Estimates, from a fitted model

# ML-estimated band gap [eV]; ML-estimated bulk modulus [GPa]
PbDy2O4 = 3.3 98
BiSnAgSe4 = 0.68 48.0
TiBaN2 = 1.6 104
PbHfSe3 = 0.9 34.5
In0.24Sn0.76Te (space group Fm-3m) = 0.21 36.9
Mo0.87W0.13S0.28Se1.72 = 1.6 49.6
RbEr2AsS6.4O0.6 = 2.4 36.9
Ag6HfS5 = 1.3 58
Rb2Te3Pb3O9F2 = 3.5 32.2
Al0.9In0.1N = 5.0 193
AgAlP2O6 = 5.3 96
V4TbLiO12 = 2.7 80
YV2Bi0.2As0.8O8 = 2.9 127
CuNb2Cs3Te12 = 0.67 18.0
DyGaInSb3 = 0.33 56
Tl3Li2Sb3S7 = 1.7 23.0